ML-r²SCAN+rVV10 gives monolayer BiOBr contacted by WSi2(110) an unrelaxed interfacial cleavage energy of 0.51 J/m^2.
ML-r²SCAN+rVV10 predicts that monolayer BiOCl contacted by CoSi2(111) has an unrelaxed interfacial cleavage energy of 0.26 J/m^2.
ML-r²SCAN+rVV10 gives monolayer BiOBr contacted by 1T-TaS2 an unrelaxed interfacial cleavage energy of 0.24 J/m^2.
ML-r²SCAN+rVV10 predicts that monolayer GaSe contacted by TiN(110) has an unrelaxed interfacial cleavage energy of 1.57 J/m^2.
ML-r²SCAN+rVV10 gives monolayer WSSe (S side down) contacted by Ru(11-20) an unrelaxed interfacial cleavage energy of 1.80 J/m^2.
ML-r²SCAN+rVV10 gives monolayer h-BN contacted by Ni(100) an unrelaxed interfacial cleavage energy of 0.83 J/m^2.
ML-r²SCAN+rVV10 gives monolayer SnS contacted by CoSi2(110) an unrelaxed interfacial cleavage energy of 1.46 J/m^2.
ML-r²SCAN+rVV10 predicts that monolayer SnSe2 contacted by Sn(100) has an unrelaxed interfacial cleavage energy of 0.70 J/m^2.
ML-r²SCAN+rVV10 predicts that monolayer PtTe2 on Sn(101) has an unrelaxed interfacial cleavage energy of 0.53 J/m^2.
ML-r²SCAN+rVV10 predicts that monolayer BiOI contacted by Td-WTe2 has an unrelaxed interfacial cleavage energy of 0.21 J/m^2.
ML-r²SCAN+rVV10 gives monolayer SnS2 on As(0001) an unrelaxed interfacial cleavage energy of 0.30 J/m^2.
ML-r²SCAN+rVV10 gives monolayer MoSi2N4 contacted by PdBi2 an unrelaxed interfacial cleavage energy of 0.31 J/m^2.
ML-r²SCAN+rVV10 gives monolayer SnS2 contacted by Sn(101) an unrelaxed interfacial cleavage energy of 0.53 J/m^2.
ML-r²SCAN+rVV10 predicts that monolayer PtTe2 contacted by CuZn(110) has an unrelaxed interfacial cleavage energy of 0.96 J/m^2.
ML-r²SCAN+rVV10 predicts that monolayer GaS contacted by Co(10-10) has an unrelaxed interfacial cleavage energy of 0.86 J/m^2.
ML-r²SCAN+rVV10 predicts that monolayer HfSe2 on Ir(111) has an unrelaxed interfacial cleavage energy of 1.15 J/m^2.
ML-r²SCAN+rVV10 gives monolayer PdS2 contacted by W(111) an unrelaxed interfacial cleavage energy of 5.79 J/m^2.
ML-r²SCAN+rVV10 predicts that monolayer SnS on Ir(111) has an unrelaxed interfacial cleavage energy of 1.86 J/m^2.
ML-r²SCAN+rVV10 predicts that monolayer GaTe contacted by Nb(110) has an unrelaxed interfacial cleavage energy of 1.38 J/m^2.
ML-r²SCAN+rVV10 gives monolayer ZrSe2 contacted by Ni(111) an unrelaxed interfacial cleavage energy of 1.33 J/m^2.
ML-r²SCAN+rVV10 predicts that monolayer MoSe2 contacted by HfSiS has an unrelaxed interfacial cleavage energy of 0.30 J/m^2.
ML-r²SCAN+rVV10 predicts that monolayer BiOI on ZrC(100) has an unrelaxed interfacial cleavage energy of 0.38 J/m^2.
ML-r²SCAN+rVV10 gives monolayer PbI2 contacted by Ca2N an unrelaxed interfacial cleavage energy of 2.64 J/m^2.
ML-r²SCAN+rVV10 gives monolayer BiOBr contacted by Al(100) an unrelaxed interfacial cleavage energy of 0.26 J/m^2.